Estimated by a model fitted to DFT

## fluorite-type dysprosium dihydride (110)/tetragonal tin(101) junction
surrogate r2SCAN+rVV10 results
work of interfacial separation: 1.22 J m⁻²

## Nb(110) on Ta2O5(110) (B-type pentoxide structure)
surrogate r2SCAN+rVV10 results
remark: this method failed a lab check: a work of adhesion's change between two substrates
work of separation (WoS): 2.03 J m⁻²